Surrogate-model predictions

Calculations on vacancy-assisted Bi on C sites (with V_C) [-1] in SiC (4H) with estimated HSE06 yield an energy barrier for diffusion (excluding formation) of 5.13 eV.
Calculations on Ti in interstitial configuration [+2] in Si (diamond-cubic) with surrogate r2SCAN yield an activation energy for migration of 1.54 eV.
Calculations on vacancy-mediated Y_Be (V_Be partner) with charge -1 in BeO (wurtzite) with ML-r2SCAN yield an energy barrier for diffusion (excluding formation) of 2.51 eV.
Calculations on Al interstitial in charge state +3 in tetragonal SrTiO3 with ML-HSE06 yield a kinetic barrier to long-range diffusion of 0.86 eV.